Calculated results with some random noise added

crystal & symmetry & case & method & remark & result \\
\hline
zinc-blende InP & - & nearest-neighbour pair of the P_In substitutional defect and P on the In sublattice & approximate HSE06 & - & binding energy for all-neutral constituents 0.79 eV \\
4H-SiC & - & Be at a Si site paired with a Ge_Si substitution & approximate HSE06 & - & binding energy for Be_Si(-1) + Ge_Si(0) → Be_Si–Ge_Si(-1) -0.14 eV \\
bixbyite In2O3 & - & Ge_In substitution paired with a H atom at an interstitial site & approximate HSE06 & - & binding energy (positive if they attract) (Ge_In(+1) + H_i(+1) → Ge_In–H_i(+2)) -0.1 eV \\
crystalline InGaZnO4, with Ga and Zn ordered in rows & - & complex of N substituting for O and a Ga vacancy & approximate HSE06 & v_Ga can rearrange into a lower defect & equilibrium binding energy at the conduction band's bottom -1.36 eV \\
rhombohedral LaAlO3 & - & single Mg atom replacing Al immediately neighbouring Sr substituting for La & approximate HSE06 & - & binding energy for E_F pinned at the conduction band's bottom 0.03 eV \\
C-type Sc2O3 & - & nearest-neighbor pair of Zr in place of one Sc atom and a F_O substitution & approximate HSE06 & - & binding energy (positive if they attract) (F_O(-1) + Zr_Sc(-1) → F_O–Zr_Sc(-2)) -0.4 eV \\
diamond cubic Si & - & complex of gold replacing a silicon atom and a chromium atom at an interstitial site & approximate HSE06 & - & fixed-charge binding energy for Au_Si(-1) + Cr_i(+1) → Au_Si–Cr_i(0) 1.38 eV \\
monoclinic Ga2O3 & - & Hf_Ga-N_O complex & approximate HSE06 & - & reaction energy gain for Hf_Ga(+1) + N_O(+2) → Hf_Ga–N_O(+3) -1.06 eV \\
α-quartz SiO2 & - & Ge_Si-O_i complex & approximate HSE06 & - & binding energy for Ge_Si(0) + O_i(+1) → Ge_Si–O_i(+1) 0.34 eV \\
rutile GeO2 & P42/mnm & complex of a N_O substitution and substitutional nitrogen on the oxygen sublattice & approximate HSE06 & the host may rearrange around N_O–N_O(+4); the host may rearrange around N_O(+4) & energy released by the reaction N_O(0) + N_O(+4) → N_O–N_O(+4) 2.84 eV \\
zinc-blende CdTe & F-43m & As_Te-P_Te pair & approximate HSE06 & - & complex binding energy, As_Te(-1) + P_Te(-1) → As_Te–P_Te(-2) 0.04 eV \\
zincite (ZnO) & - & silicon at a zinc site next to substitutional tin on the zinc sublattice & approximate HSE06 & - & defect-pair binding energy for Si_Zn(+2) + Sn_Zn(+1) + e⁻ → Si_Zn–Sn_Zn(+2) 0.29 eV \\
wurtzite AlN & - & Sc replacing an Al atom beside Hf replacing an Al atom & approximate HSE06 & - & binding energy (Fermi level at the valence band's top) -0.01 eV \\
SiGe, ordered as zinc blende (the real alloy is random) & - & one F atom in an interstitial position paired with B occupying one Ge site at nearest-neighbour distance & approximate HSE06 & B_Ge–F_i can rearrange into a lower defect; F_i can rearrange into a lower defect & binding energy for B_Ge(-1) + F_i(-1) → B_Ge–F_i(-2) -0.77 eV \\
diamond-cubic Ge & - & Si occupying one Ge site paired with one Sn atom in place of a host Ge atom at nearest-neighbour distance & approximate HSE06 & - & binding energy with pair and constituents neutral -0.14 eV \\
monoclinic HfO2 & - & complex of Sr on the Hf site and substitutional Y on the Hf sublattice & approximate HSE06 & - & binding energy (positive if they attract) (Sr_Hf(-2) + Y_Hf(-1) → Sr_Hf–Y_Hf(-3)) -0.1 eV \\
wurtzite BeO & - & V_O defect in the first coordination shell of B substituting for Be & approximate HSE06 & B_Be–v_O can rearrange into a lower defect & binding energy of the neutral pair 1.04 eV \\
monoclinic ZrO2 & - & extra O atom between lattice sites directly beside the O_i defect & approximate HSE06 & - & pair binding energy at total charge -2 0.2 eV \\
wurtzite GaN & P63mc & Be interstitial beside substitutional Fe on the Ga sublattice & approximate HSE06 & - & fixed-charge binding energy for Fe_Ga(0) + Be_i(+2) → Fe_Ga–Be_i(+2) 0.14 eV \\
sapphire (Al2O3) & - & Cl_O substitutional defect as a nearest neighbour of the V_Al defect & approximate HSE06 & Cl_O–v_Al can rearrange into a lower defect; v_Al can rearrange into a lower defect & pair binding energy at total charge -1 3.23 eV \\
tetragonal SrTiO3 & I4/mcm & Nb_Ti-V_Ti pair & approximate HSE06 & sensitive to the host's soft mode; the perfect host can distort, which the reference lacks; the host may rearrange around Nb_Ti–v_Ti(+1); Nb_Ti–v_Ti can rearrange into a lower defect; the host may rearrange around v_Ti(0); v_Ti can rearrange into a lower defect & fixed-charge binding energy for Nb_Ti(+1) + v_Ti(0) → Nb_Ti–v_Ti(+1) 0.02 eV \\
fluorite CaF2 & - & O_F substitutional defect immediately neighbouring the O-on-F substitution & approximate HSE06 & the host may rearrange around O_F(+1) & binding energy of the complex formed via O_F(+1) + O_F(+1) → O_F–O_F(+2) 4.13 eV \\
tungstenite (WS2) & P63/mmc & O on S's site next to a vacancy of S & approximate HSE06 & - & pair binding energy (O_S(0) + v_S(-1) → O_S–v_S(-1)) 0.25 eV \\
HfZrO4 & Pc & one W atom in place of a host Hf atom immediately neighbouring a single Zr vacancy, an ordered alloy & approximate HSE06 & some electrons of W_Hf–v_Zr(-7) may be the host's own; W_Hf–v_Zr(-7) may not be converged; some electrons of W_Hf(-3) may be the host's own; v_Zr can rearrange into a lower defect; a level of W_Hf–v_Zr may be missing & binding energy (attraction positive) for W_Hf(-3) + v_Zr(-4) → W_Hf–v_Zr(-7) -0.94 eV \\